Surrogate-model predictions

When Pbam Y4C5(110) on Cmcm TiSi2(001) is calculated with ML-predicted r2SCAN+rVV10, the work of separation is 2.3 J/m^2. When NaNO₃(0001) covered by ScPd₃(111) is calculated with ML-predicted r2SCAN+rVV10 (remark: this method failed a lab check: work of separation), the work of separation is 0.6 J/m^2. When LaS(100) covered by Mo₂N(100) is calculated with ML-predicted r2SCAN+rVV10, the work of separation is 1.7 J/m^2. We ran ML-predicted r2SCAN+rVV10 on Fd-3m ZrMo2(100) on Pm-3m ScPt3(100) and found that its work of separation is 5.1 J/m^2. When Zr(0001) on HfO2(101) (tetragonal zirconia structure) is calculated with ML-predicted r2SCAN+rVV10 (remark: this method failed a lab check: a work of adhesion's change between two substrates), the work of separation is 2.1 J/m^2. When RuIn₃(101) covered by SrMg(110) is calculated with ML-predicted r2SCAN+rVV10 (remark: this method failed a lab check: work of separation), the work of separation is 1.7 J/m^2. When ZrB₂(0001) covered by In(001) is calculated with ML-predicted r2SCAN+rVV10, the work of separation is 2.9 J/m^2. When Ti(101̄1) covered by ScPd₃(111) is calculated with ML-predicted r2SCAN+rVV10, the work of separation is 4 J/m^2. We ran ML-predicted r2SCAN+rVV10 on Mg₃P₂(110) covered by CsAu(110) and found that its work of separation is 0.7 J/m^2. When Cmcm ZrSi2(021) on Cmc21 Gd3GaO6(110) is calculated with ML-predicted r2SCAN+rVV10 (remark: this method failed a lab check: work of separation), the work of separation is 1 J/m^2. When ScF₃(110) covered by SrRuO₃(100) is calculated with ML-predicted r2SCAN+rVV10 (remark: this method failed a lab check: work of separation), the work of separation is 2.1 J/m^2. We ran ML-predicted r2SCAN+rVV10 on HfSe₃(001) covered by Rb₂PtC₂(101̄0) and found that its work of separation is 0.4 J/m^2. When P63/mmc Ta2GaC(0001) on P63/mmc Ti3Al(10-10) is calculated with ML-predicted r2SCAN+rVV10, the work of separation is 4.7 J/m^2. When c-BN(110) covered by cubic LaAlO₃(110) is calculated with ML-predicted r2SCAN+rVV10, the work of separation is 1.9 J/m^2. We ran ML-predicted r2SCAN+rVV10 on LiTl(111) covered by TiSi₂(010) (Fddd) and found that its work of separation is 1.9 J/m^2. When P4/mmm TaRu(110) on P42/mnm IrO2(101) is calculated with ML-predicted r2SCAN+rVV10, the work of separation is 5.1 J/m^2.